Machine-learning estimates, not calculations

We ran estimated r²SCAN+rVV10 on Ti₃AlN(100) (Pm3̄m) grown on C(0001) (P6₃/mmc) and found that its work of separation is 0.86 J/m².
We ran estimated r²SCAN+rVV10 on KPrO₂(0001) (R3̄m) grown on BaCO₃(001) (Pnma) and found that its work of separation is 0.81 J/m².
We ran estimated r²SCAN+rVV10 on MnIr(110) (P4/mmm) grown on SrGd₂O₄(001) (Pnma) (remark: this method failed a lab check: work of separation) and found that its work of separation is 1.63 J/m².
When ThN(111) (Fm3̄m) grown on NdB₆(111) (Pm3̄m) is calculated with estimated r²SCAN+rVV10, the work of separation is 2.63 J/m².
We ran estimated r²SCAN+rVV10 on NbGa₃(001) (I4/mmm) grown on HfW₂(100) (Fd3̄m) and found that its work of separation is 4.55 J/m².
We ran estimated r²SCAN+rVV10 on ZnS(100) (F4̄3m) grown on TlAgTe(100) (Pnma) and found that its work of separation is 0.69 J/m².
We ran estimated r²SCAN+rVV10 on YbHg(100) (Pm3̄m) grown on LaTe(100) (Fm3̄m) and found that its work of separation is 1.23 J/m².
When Ti₂AlC(0001) (P6₃/mmc) grown on Hf₂Si(101) (I4/mcm) is calculated with estimated r²SCAN+rVV10, the work of separation is 3.81 J/m².
When P6/mmm SrAg5(11-21) on Pm-3m HoTl(110) is calculated with estimated r²SCAN+rVV10, the work of separation is 1.81 J/m².
We ran estimated r²SCAN+rVV10 on ScSb(100) (Fm3̄m) grown on Ni₂B(110) (I4/mcm) and found that its work of separation is 2.62 J/m².
We ran estimated r²SCAN+rVV10 on Au(111) on top of LiYF₄(112) (remark: this method failed a lab check: a work of adhesion's change between two substrates) and found that its work of separation is 0.38 J/m².
We ran estimated r²SCAN+rVV10 on MgSb₂O₆(001) (P4₂/mnm) grown on GaF₃(101̄4) (R3̄c) and found that its work of separation is 1.81 J/m².